The numbers that follow are not calculations or measurements: all are machine-learned estimates of what the specified method would give. Some random noise has been added.

ML-estimated DFT (r2SCAN) solute segregation energy (energy with the dopant at its preferred interface site less that with it in the semiconductor) for Ni at an interstitial site sitting between the Re film and the Ge(001) surface (remark: an idealized interface): -1.8 eV.
Property: pairing energy for neutral pair from neutral constituents (isolated defects minus complex); system: a defect pair of substitutional Hf and substitutional Cu in Ge; ML-estimated hybrid DFT (HSE06) value: 1.12 eV.
Applied to the As-on-Mo substitution next to an added Zn atom on top of the layer in 1L-MoSe2 (remark: all defects neutral), ML-estimated hybrid DFT (HSE06) gives the pair binding energy as about 3.0 eV.
In this work, the pair binding energy (neutral pair from neutral constituents, positive = bound) for the (Tiᵢ–Se_O) defect complex in wurtzite BeO at the ML-estimated hybrid DFT (HSE06) level is -0.1 eV.
[ML-estimated DFT (r2SCAN)] The dopant segregation energy for an interstitial Ag atom at the Mg/SiGe(110) interface (remark: an idealized interface) is -2.4 eV.
According to ML-estimated DFT (r2SCAN), the segregation energy per atom (most stable interface position minus a position inside the semiconductor) for the Al_i defect at the Si(110) face beneath a layer of Cu (fcc) (remark: an idealized interface) equals -2.5 eV.
Result for the vacancy-dopant cluster Al2MgV in diamond-cubic germanium (Fd-3m, No. 227), ML-estimated hybrid DFT (HSE06) level, total complex binding energy (summed formation energies of the neutral constituents minus that of the neutral cluster): 2.7 eV.
For Cu at an interstitial site bound to a vacancy with four Al on neighbouring lattice sites in diamond cubic Si (No. 227) (remark: all defects neutral), ML-estimated hybrid DFT (HSE06) gives the binding energy of the added interstitial as about 1.9 eV.
This section concerns S incorporated on the O sublattice next to Br incorporated on the O sublattice in anatase TiO2, whose binding energy Eb for neutral pair from neutral constituents (> 0 is attractive) in ML-estimated hybrid DFT (HSE06) is about 0.5 eV.
For the vacancy-centred N2B2V cluster in diamond-cubic germanium (remark: all defects neutral), the total vacancy-dopant binding energy expected from ML-estimated hybrid DFT (HSE06) is about 3.8 eV.
Within the ML-estimated r2SCAN+rVV10 approximation, the relaxed adhesion energy (work per area to split the interface, minimized over which surface keeps the impurity) for the Li(110)/Mo2C(111) interface with 6.1e14 atoms/cm² of H (remark: this method has passed no lab check, and failed one on pairs that react) takes the value 2.5 J/m².
ML-estimated r2SCAN+rVV10 predicts the relaxed separation energy per unit area for Ag(001) on Si-terminated V3Si(111) with 4.4e14 atoms/cm² of N between them (remark: this method has passed no lab check, and failed one on pairs that react) to be about 1.9 J/m².
Modelling a defect pair of a Zn interstitial and Se on the O site ($\mathrm{Zn_{i}}$–$\mathrm{Se_{O}}$) in rutile germanium(IV) oxide with ML-estimated hybrid DFT (HSE06), one finds that the binding energy (positive if they attract) (between neutral defects) is -0.4 eV.
With exchange and correlation described by ML-estimated hybrid DFT (HSE06), the binding energy Eb (neutral defects, positive if bound) for O-site Te paired with Mg-site Ag (TeO–AgMg) in magnesium oxide (Fm-3m, cubic) is 1.0 eV.
Within the ML-estimated hybrid DFT (HSE06) approximation, the binding energy (positive if they attract) (between neutral defects) for a Be–As defect pair (Be$_{\mathrm{Ce}}$–As$_{\mathrm{O}}$) in fluorite CeO$_{2}$ takes the value about 3.99 eV.
Here the binding energy (positive if they attract) (between neutral defects) for Br on N's site next to interstitial H in h-BN (P63/mmc) is given by ML-estimated hybrid DFT (HSE06) as 2.6 eV.
Going by ML-estimated hybrid DFT (HSE06), the E_bind for neutral pair from neutral constituents (isolated defects minus complex) for a N–Si defect pair (NGe–SiGe) in germanium should be 0.1 eV.
The value we adopt for the ML-estimated hybrid DFT (HSE06) pair binding energy (energy cost of separating the pair) for neutral defects of Se on O's site next to interstitial Fe in wurtzite BeO (P63mc) is 0.4 eV.
